Rough figures, taken from calculations and perturbed at random

When Ba on Hf's site next to W on Hf's site in monoclinic HfO2 in P21/c is calculated with approximate HSE06 (remark: some electrons of Ba_Hf–W_Hf(-3) may be the host's own), the binding energy Eb (> 0 is attractive) for Ba_Hf²⁻ + W_Hf⁻ -> (Ba_Hf–W_Hf)³⁻ is -0.15 eV.

When O on C's site next to P on C's site in 4H-SiC in P63mc is calculated with approximate HSE06, the binding energy Eb (> 0 is attractive) for p-type limit, EF = Ev is -0.73 eV.

We ran approximate HSE06 on F on N's site next to Mn on Ga's site in wurtzite GaN in P63mc and found that its binding energy Eb (> 0 is attractive) for F_N²⁺ + Mn_Ga⁰ -> (F_N–Mn_Ga)²⁺ is 0.76 eV.

When Ti on Al's site next to Y on Al's site in alpha-Al2O3 in R-3c is calculated with approximate HSE06, the transition level ε(+/0) measured from the VBM is 3.99 eV.

When a substitutional Y impurity at the Hf site next to a substitutional La impurity at the Hf site (YHf–LaHf) in HfZrO₄ (hafnium zirconium oxide) in Pc, #7 (chemically ordered alloy) is calculated with approximate HSE06 (remark: the host may rearrange around La_Hf–Y_Hf(+1); the host may rearrange around La_Hf(+1)), the binding energy Eb (> 0 is attractive) for La_Hf⁺ + Y_Hf⁰ -> (La_Hf–Y_Hf)⁺ is 0.64 eV.

We ran approximate HSE06 on C on O's site next to Cl on O's site in monoclinic ZrO2 in P21/c (remark: a level of C_O–Cl_O may be missing) and found that its binding energy Eb (> 0 is attractive) for C_O²⁺ + Cl_O⁺ -> (C_O–Cl_O)³⁺ is 0.3 eV.

We ran approximate HSE06 on the Cu interstitial next to substitutional Ge (Cuᵢ–Ge_Si) in Si-I and found that its binding energy Eb (> 0 is attractive) for Ge_Si⁰ + Cuᵢ⁰ -> (Ge_Si–Cuᵢ)⁰ is 0.38 eV.